Properties predicted by machine learning for possibly hypothetical materials (not calculations).

compound	space group	functional	remark	result
SrB₆N₈	Imm2	ML-r²SCAN	-	largest longitudinal component of the piezoelectric stress tensor in any direction 0.71 C/m2
GaPd₃Sn₂As₄	P-4m2	ML-r²SCAN	-	bulk/shear modulus ratio 4.59
ScMnIn	P4/nmm	ML-r²SCAN	-	average elastic wave velocity vm 2.83 km/s
V(110) on a ReB₂(11−20) substrate	-	ML-r2SCAN+rVV10	this method failed a lab check	work of adhesion (limited to the metal's work of cohesion) 5.9 J m-2
sodium germanate	Cmc2₁	ML-r²SCAN	-	r2SCAN band gap without spin-orbit coupling 3.79 eV
V₂LaGe₂	I4/mmm	ML-r²SCAN	-	max. phonon frequency 288 cm⁻¹
V3C2P	P63/mmc	ML-r²SCAN	-	absorptive part ε2 of the interband dielectric function averaged from 800 to 2500 nm 45.9
Ta2Ni3Se8	Pbam	ML-r²SCAN	-	TD 222 K
AuCaGe	C2/m	ML-r²SCAN	-	cV(298 K) 0.230 J g⁻¹ K⁻¹
TiY₅Si₆	C2/m	ML-r²SCAN	-	cohesive energy of the solid 5.25 eV/atom
V2RhZn	Pmm2	ML-r²SCAN	-	N(EF) including spin-orbit coupling 0.581 per eV per atom
CoAl(110) on a VB(111) substrate	-	ML-r2SCAN+rVV10	-	equilibrium interface separation deq 1.63 Å